Surrogate-model predictions

With ML-predicted HSE06, we obtain for the Se_O-Ni_i pair in monoclinic HfO2 a defect-pair binding energy for Se_O(0) + Ni_i(+2) → Se_O–Ni_i(+2) of 0.65 eV.